# Properties predicted by machine learning for real and hypothetical materials (not first-principles results)

[ML-r2SCAN+rVV10] P63/mmc Pt2B(0001) on P42/mnm TiO2(110) (remark: this method failed a lab check): work of separation = 0.97 J m-2
[ML-r2SCAN+rVV10] rhombohedral Ba₃W₂O₉(011̄2)/rhombohedral MgPdF₆(011̄2) junction (remark: this method failed a lab check): work of separation = 0.65 J m-2
[ML-r2SCAN+rVV10] hexagonal La(0001)/tetragonal CuAlS₂(101) junction (remark: this method failed a lab check): work of separation = 1.99 J m-2
[ML-r2SCAN+rVV10] cubic antiperovskite Sr₃BiN(110)/B1 MgO(100) junction (remark: this method failed a lab check): work of separation = 0.40 J m-2
[ML-r2SCAN+rVV10] tetragonal SrGa₄(103)/orthorhombic Ag₂BaSnSe₄(100) junction (remark: this method failed a lab check): work of separation = 0.92 J m-2
[ML-r2SCAN+rVV10] tetragonal Pr₂O₂Te(102)/cubic Nb₃Sn(110) junction (remark: this method failed a lab check): work of separation = 1.93 J m-2
[ML-r2SCAN+rVV10] body-centered cubic Li(110)/cubic PbSe(110) junction, coincidence cell 2 (remark: this method failed a lab check): work of separation = 1.40 J m-2
[ML-r2SCAN+rVV10] orthorhombic Cu₂SnTe₃(010)/face-centered cubic Au(100) junction (remark: this method failed a lab check): work of separation = 1.15 J m-2
[ML-r2SCAN+rVV10] orthorhombic TlAgTe(100)/tetragonal PbTiO₃(100) junction (remark: this method failed a lab check): work of separation = 0.52 J m-2
[ML-r2SCAN+rVV10] α-Al(100)/tetragonal SnO₂(110) junction (remark: this method failed a lab check): work of separation = 1.99 J m-2
[ML-r2SCAN+rVV10] R-3m Ba3P2O8(0001) on P63/mmc Hf(0001) (remark: this method failed a lab check): work of separation = 1.00 J m-2
[ML-r2SCAN+rVV10] body-centered cubic Li(110)/hexagonal Tm(101̄0) junction (remark: this method failed a lab check): work of separation = 1.43 J m-2
[ML-r2SCAN+rVV10] tetragonal Mo₂N(001)/cubic Si(100) junction, coincidence cell 4 (remark: this method failed a lab check): work of separation = 2.75 J m-2
[ML-r2SCAN+rVV10] tetragonal SnF₄(001)/quartz-type AlAsO₄(011̄2) junction (remark: this method failed a lab check): work of separation = 0.98 J m-2
[ML-r2SCAN+rVV10] rhombohedral MgAl₂Se₄(0001)/rhombohedral BaSnF₆(011̄2) junction, coincidence cell 2 (remark: this method failed a lab check): work of separation = 0.18 J m-2
[ML-r2SCAN+rVV10] fluorite-type DyH₂(110)/cubic SrSe(100) junction (remark: this method failed a lab check): work of separation = 0.68 J m-2
[ML-r2SCAN+rVV10] B1 MgO(100)/zircon-type ZrSiO₄(110) junction (remark: this method failed a lab check): work of separation = 0.74 J m-2
[ML-r2SCAN+rVV10] hexagonal MoS₂(0001)/rhombohedral MnTiO₃(011̄2) junction (remark: this method failed a lab check): work of separation = 0.50 J m-2
[ML-r2SCAN+rVV10] cubic TiN(100)/tetragonal AgInS₂(110) junction (remark: this method failed a lab check): work of separation = 0.92 J m-2
[ML-r2SCAN+rVV10] cubic ThN(100)/tetragonal TmOI(001) junction (remark: this method failed a lab check): work of separation = 0.49 J m-2
[ML-r2SCAN+rVV10] Fm-3m CaS(100) on P4/nmm ZrSiS(001) (remark: this method failed a lab check): work of separation = 0.44 J m-2
[ML-r2SCAN+rVV10] cubic ZnTe(100)/polar orthorhombic ZrO₂(100) junction (remark: this method failed a lab check): work of separation = 0.57 J m-2
[ML-r2SCAN+rVV10] Fm-3m NaBr(100) on P63mc CdSe(11-20) (remark: this method failed a lab check): work of separation = 0.27 J m-2
[ML-r2SCAN+rVV10] rutile-type RuO₂(100)/rhombohedral Al₂O₃(011̄2) junction, coincidence cell 2 (remark: this method failed a lab check): work of separation = 1.67 J m-2